ML-r²SCAN+rVV10 with HSE06 band edges gives the La(111)–WO₃(−101) interface a barrier height ΦBn of -0.02 eV.

ML-DFT-PBEsol gives monoclinic LuV₃₁C₃₁H(510) surface [C2/m] a WF of 4.17 eV.

ML-r²SCAN+rVV10 gives trigonal Ga₂InCsCl₈ [P-3] a formation energy per atom of -1.56 eV per atom.

ML-DFT-r2SCAN predicts that rhombohedral ZnInKF₆ [R-3m] has an effective mass of a hole (m*h) of 10.9 m0.

ML-DFT-r2SCAN gives La2Mo4WN9 [Pcca] a rigidity modulus of 115 GPa.

ML-HSE06 + SOC gives a Zn₀.₈₁₂₅Cd₀.₁₈₇₅S₀.₇₅Se₀.₂₅/GaSb heterostructure grown on GaAs(001) (remark: this method failed a lab check) a valence band step from the second layer to the first layer of -2.29 eV.

ML-r²SCAN+U gives monoclinic VAlGa₂O₆(110) surface [C2/c] (from the bulk band edges) an ionization potential (IP) of 5.90 eV.

ML-r²SCAN+rVV10 gives the Ga(010)–WC-terminated W₂C(110) interface (remark: this method failed a lab check) a work of separation W_sep of 3.03 J m⁻².

ML-DFT-HSE06 gives a missing Mg atom in orthorhombic MgCuGe₃N₅ [P222₁] (remark: further charges may be stable) a (+/0) CTL above the VBM of 0.22 eV.

ML-DFT-HSE06 gives a missing As atom in chalcopyrite magnesium germanium diarsenide (remark: further charges may be stable) an acceptor ionization energy (0/-) of 0.64 eV.

ML-DFT-r2SCAN gives SrMgLuInS4 [P1] (temperature: 300) a mean κ_lat at 300 K with no phonon–isotope scattering (r2SCAN phonon BTE) of 0.97 W m⁻¹ K⁻¹.

ML-DFT-r2SCAN gives tetragonal Rh₆Fe(107) surface [I4/mmm] a surface energy per unit area of 2.33 J m⁻².

ML-DFT-HSE06 predicts that triclinic AgFeSb₃CO₉ [P-1] has an ε∞ of 4.32.

ML-r²SCAN+rVV10 with HSE06 band edges predicts that Au(001) on NaF(110) (rock salt structure) has a barrier height ΦBn of 4.48 eV.

ML-r²SCAN+rVV10 predicts that RuTaO5 [Cc] (remark: without LO-TO splitting) has a top zone-centre optical mode of 890 1/cm.

ML-DFT-PBEsol predicts that rhombohedral Zn₂AlNb₁₂Mg₁₂Hf₂ [R3m] has a room-temperature resistivity of 64 micro-ohm cm.